At the ML-r2SCAN+U level, CdBa3Mn2O8 (P-1) shows a dE_g/dP of 13 meV/GPa.
At the ML-r2SCAN+rVV10 level, a neutral S vacancy in K2Cu2ZrS4 (C2/m) (S-rich) shows a formation energy of the unrelaxed defect of 3.76 eV.
According to ML-r2SCAN meta-GGA, Mg15Zn (P-6m2) has a reflectivity (650 nm) of 90.2 %.
According to ML-r2SCAN meta-GGA, CuGaPbSe4 (C2) has a second-order elastic constant C33 of 58 GPa.